Task: estimate the ML-HSE06 result for orthorhombic Ba₂ErScSe₅ (0 0 1) (Cmc2₁, No. 36) (from the bulk band edges) (remark: 4f levels left out).
Answer: ionization energy 5.31 eV

Q: What does ML-HSE06 give for tetragonal Cu₄SiP₈ (1 0 0) (I4₁/a, No. 88) (from the bulk band edges)?
A: The ionization energy is 5.40 eV.

Q: What does ML-HSE06 give for monoclinic MgBe₃O₄ (1 0 1̄) (C2, No. 5) (from the bulk band edges)?
A: The ionization energy is 7.22 eV.

Task: estimate the ML-HSE06 result for monoclinic CaFeTi₂O₆ (1 1 2) (C2/c, No. 15) (from the bulk band edges).
Answer: ionization energy 5.43 eV

Q: What does ML-r²SCAN+U give for orthorhombic Ca₂PO₄ (2 0 1) (Pbam, No. 55) (from the bulk band edges)?
A: The ionization energy is 3.88 eV.

Task: estimate the ML-HSE06 result for rhombohedral Na₂LiGaF₆ (011̄2) (R3̄m, No. 166) (from the bulk band edges).
Answer: ionization energy 9.51 eV

Task: estimate the ML-r²SCAN+rVV10 result for cubic ordered In₀.₇₅Ga₀.₂₅As (2 1 0) (P4̄3m, No. 215) (from the bulk band edges).
Answer: ionization energy 4.86 eV

Task: estimate the ML-r²SCAN+U result for the (0 1 0) surface plane of orthorhombic MgFeO(PO₄) (Pnma, No. 62) (from the bulk band edges).
Answer: ionization energy 6.93 eV

Q: What does ML-r2SCAN give for triclinic CuRuF₆ (0 1 1̄) (P1̄, No. 2) (from the bulk band edges)?
A: The ionization energy is 7.13 eV.

Q: What does ML-HSE06 give for the (0 0 1) surface plane of tetragonal manganese orthogermanate (Mn₂GeO₄) (P4̄2m, No. 111) (from the bulk band edges)?
A: The ionization energy is 6.00 eV.

Task: estimate the ML-HSE06 result for the (11-1) surface of CuCdZnAlTe4 (Pc) (from the bulk band edges).
Answer: ionization energy 5.45 eV

Q: What does ML-HSE06 give for triclinic C₁₁H₁₂ClFN₂O₂ (0 2 1̄) (P1̄, No. 2) (from the bulk band edges)?
A: The ionization energy is 6.29 eV.